| formula | space group | case | functional | remark | (0/-1) level relative to the valence band maximum [eV] |
|---|---|---|---|---|---|
| Ca5MgTe6 | C2/m | Li on Ca's site | ML-HSE06 | further charges may be stable | 0.06 |
| calcium magnesium metasilicate | C2/c | N incorporated on the O sublattice (NO) | ML-DD-RSH-CAM | further charges may be stable | 4.26 |
| ZnAlON | Pmc2_1 | Li incorporated on the Zn sublattice (LiZn) | ML-DD-RSH-CAM | further charges may be stable | 1.86 |
| SrY2Si3O10 | P-1 | Zr incorporated on the Y sublattice (ZrY) | ML-HSE06 | further charges may be stable | 6.44 |